Learned estimates of DFT results for known or invented materials (not simulated directly):

With ML-r2SCAN+rVV10, we obtain for Cu3Au(111) on MgSiN2(100) (β-NaFeO2 structure) (remark: this method failed a lab check) a work of separation of 1.80 J/m².

Calculations on the TiN(001)/PdCoO<sub>2</sub>(01−12) interface with ML-r2SCAN+rVV10 (remark: this method failed a lab check) yield a work of separation of 2.10 J/m².

With ML-r2SCAN+rVV10, we obtain for the Nb(110)/BaO(001) interface (remark: this method failed a lab check) a work of separation of 1.26 J/m².

With ML-r2SCAN+rVV10, we obtain for the In(101)/B-terminated VB<sub>2</sub>(0001) interface (remark: this method failed a lab check) a work of separation of 1.88 J/m².

Calculations on CuPd(110) on B-ended MgB2(10−14) (aluminium diboride structure) with ML-r2SCAN+rVV10 (remark: this method failed a lab check) yield a work of separation of 2.94 J/m².

With ML-r2SCAN+rVV10, we obtain for the Sn(100)/TaN-terminated Ta<sub>2</sub>N(10−11) interface (remark: this method failed a lab check) a work of separation of 1.68 J/m².

Calculations on the Fe(110)/YAlO<sub>3</sub>(001) interface with ML-r2SCAN+rVV10 (remark: this method failed a lab check) yield a work of separation of 1.88 J/m².

Calculations on Al3Sc(111) on Nb2C(0001) (anti-CdI2 structure) with ML-r2SCAN+rVV10 (remark: this method failed a lab check) yield a work of separation of 3.92 J/m².

With ML-r2SCAN+rVV10, we obtain for the NiAl(110)/MoN(0001) interface (remark: this method failed a lab check) a work of separation of 3.00 J/m².

Calculations on the Pt(001)/CoSi<sub>2</sub>(111) interface with ML-r2SCAN+rVV10 (remark: this method failed a lab check) yield a work of separation of 4.64 J/m².

With ML-r2SCAN+rVV10, we obtain for the Pt(001)/Ti<sub>2</sub>N(111) interface (remark: this method failed a lab check) a work of separation of 4.70 J/m².

With ML-r2SCAN+rVV10, we obtain for the NiAl(110)/RuB<sub>2</sub>(110) interface (remark: this method failed a lab check) a work of separation of 3.49 J/m².

Calculations on TiAl(101) on N-ended Ta2N(0001) (ε-Fe2N structure) with ML-r2SCAN+rVV10 (remark: this method failed a lab check) yield a work of separation of 4.03 J/m².

Calculations on the NiAl(110)/B-terminated HfB<sub>2</sub>(0001) interface with ML-r2SCAN+rVV10 (remark: this method failed a lab check) yield a work of separation of 4.06 J/m².

With ML-r2SCAN+rVV10, we obtain for the Ru(0001)/MgF<sub>2</sub>(101) interface (remark: this method failed a lab check) a work of separation of 0.68 J/m².

Calculations on CuPd(110) on TiN(110) (rock salt structure) with ML-r2SCAN+rVV10 (remark: this method failed a lab check) yield a work of separation of 3.17 J/m².